Surrogate-model predictions

ML-estimated HSE06 gives the nearest-neighbour pair of an interstitial Cu atom and an interstitial F atom in monoclinic HfO2 (P21/c) a binding energy (positive if they attract) (Fermi level at mid-gap) of 0.64 eV.

ML-predicted HSE06 gives the Cd_Si-Ge_Si pair in beta-Si3N4 (P63/m) a binding energy (positive if they attract) (Cd_Si(-2) + Ge_Si(0) → Cd_Si–Ge_Si(-2)) of -0.06 eV.

ML-predicted HSE06 gives the In_Zn-Mg_Zn pair in zinc-blende ZnSe a binding energy (positive if they attract) (between neutral defects) of 0.05 eV.

ML-estimated HSE06 predicts that a nearest-neighbor pair of N replacing an O atom and C at a Hf site in hafnon, HfSiO4 has a binding energy (positive if they attract) (between neutral defects) of 1.38 eV.